Properties predicted by machine learning for materials that may not exist (not calculations)

With ML-r²SCAN with HSE06's shift, we obtain for amorphous W92Mo8 oxynitride with 27% N (remark: a learned potential made the glass; this method failed a lab check) a predicted optical gap E_opt from Tauc extrapolation of 3.23 eV. Calculations on 41HfO2·32BaO·27SiO2 glass with ML-r²SCAN with HSE06's shift (remark: a learned potential made the glass; this method failed a lab check) yield a predicted optical gap E_opt from Tauc extrapolation of 5.74 eV. Calculations on Si0.82Al0.18O0.896N0.676 glass with ML-r²SCAN with HSE06's shift (remark: a learned potential made the glass; this method failed a lab check) yield a predicted optical gap E_opt from Tauc extrapolation of 5.34 eV. Calculations on Al0.52Zn0.32Ti0.09La0.07O0.608N0.518 glass with ML-r²SCAN with HSE06's shift (remark: a learned potential made the glass; this method failed a lab check) yield a predicted optical gap E_opt from Tauc extrapolation of 3.52 eV. Calculations on amorphous W45B19Zr18K18 oxide with ML-r²SCAN with HSE06's shift (remark: a learned potential made the glass; this method failed a lab check) yield a predicted optical gap E_opt from Tauc extrapolation of 4.39 eV. Calculations on Ga65Sb7Se28 glass with ML-r²SCAN with HSE06's shift (remark: a learned potential made the glass; this method failed a lab check) yield a predicted optical gap E_opt from Tauc extrapolation of 0.71 eV. Calculations on 65ZrO2·24BaO·11HfO2 glass with ML-r²SCAN with HSE06's shift (remark: a learned potential made the glass; this method failed a lab check) yield a predicted optical gap E_opt from Tauc extrapolation of 5.25 eV. Calculations on amorphous Ge36Sb20Te20S24 with ML-r²SCAN with HSE06's shift (remark: a learned potential made the glass; this method failed a lab check) yield a predicted optical gap E_opt from Tauc extrapolation of 0.50 eV.